| formula | symmetry | method | remark | result |
|---|---|---|---|---|
| Tl4Mo2PS2O15 | #19 | ML-r2SCAN+U | - | shear modulus 14.8 GPa |
| (SiO2)0.895(Al2O3)0.066(La2O3)0.039 glass | - | ML-r2SCAN meta-GGA | a learned potential made the glass | formation energy per atom (ΔE_f) -2.99 eV per atom |
| Pd2MnGe (1 0 0) surface | #225 | ML-DFT-LDA | - | work function 4.73 eV |
| BaTaCu2As3 | #5 | ML-r2SCAN meta-GGA | - | isotope-pure κ_ph at room temperature, averaged over directions (BTE, r2SCAN) 1.57 W/(m·K) |
| a-Hf0.9N0.1O1.95 on Si | - | ML-r2SCAN with hybrid band edges | a learned potential made the glass; this method failed a lab check | conduction band discontinuity ΔE_c (positive if higher in the insulator) 1.39 eV |
| YAgTe2Br8 | #82 | ML-r2SCAN meta-GGA | - | m_e* 1.84 mₑ |
| Ca3Ni gate electrode on a-HfSiO4 | - | ML-r2SCAN meta-GGA | a learned potential made the glass; this method failed a lab check | eWF 3.67 eV |
| SrMgNi | #187 | ML-r2SCAN meta-GGA | - | predicted band gap 0.00 eV |